1. β-Al1.25In0.25Ga0.5O3/β-(Al0.75Ga0.25)2O3 heterojunction, coherently strained to (001)-oriented β-In0.25Ga1.75O3: an ML model of a dielectric-dependent hybrid with spin–orbit coupling (remark: this method failed a lab check) hole barrier from the first layer into the second 0.07 eV
2. PbZr0.5Ti0.5O3/PbSnO3 heterojunction, coherently strained to (001)-oriented KTaO3: an ML model of a dielectric-dependent hybrid with spin–orbit coupling (remark: this method failed a lab check) hole barrier from the first layer into the second 0.46 eV
3. CaSn0.25Ti0.75O3/LaScO3 heterojunction, coherently strained to (001)-oriented SrSnO3: an ML model of a dielectric-dependent hybrid with spin–orbit coupling (remark: this method failed a lab check) hole barrier from the first layer into the second -0.07 eV
4. NaTaO3/SrHf0.25Ti0.75O3 on K0.5Na0.5TaO3(001): an ML model of a dielectric-dependent hybrid with spin–orbit coupling (remark: this method failed a lab check) hole barrier from the first layer into the second -0.24 eV
5. β-Ga2O3/β-(Al0.125Ga0.875)2O3 heterojunction, coherently strained to (010)-oriented β-In0.25Ga1.75O3: an ML model of a dielectric-dependent hybrid with spin–orbit coupling (remark: this method failed a lab check) hole barrier from the first layer into the second -0.03 eV
6. β-Ga2O3/β-Al0.25In0.5Ga1.25O3 on β-Al1.5In0.5O3(−201): an ML model of a dielectric-dependent hybrid with spin–orbit coupling (remark: this method failed a lab check) hole barrier from the first layer into the second -0.38 eV
7. Sr0.5Pb0.5Zr0.75Ti0.25O3/LaAl0.5Lu0.5O3 heterojunction, coherently strained to (001)-oriented PbZr0.5Hf0.5O3: an ML model of a dielectric-dependent hybrid with spin–orbit coupling (remark: this method failed a lab check) hole barrier from the first layer into the second 0.54 eV
8. La0.5Y0.5GaO3/BiAl0.5Sc0.5O3 on SrTiO3(001): an ML model of a dielectric-dependent hybrid with spin–orbit coupling (remark: this method failed a lab check) hole barrier from the first layer into the second -0.95 eV